- YMnWO6 (P-31c, #163): ML-r2SCAN shifted to the HSE06 gap real part of the refractive index for E ∥ c at 589 nm 2.16
- BaZn2S4 (P21/m, #11), at 300 K: ML-r2SCAN meta-GGA median phonon lifetime (heat-carrying modes) 11.4 ps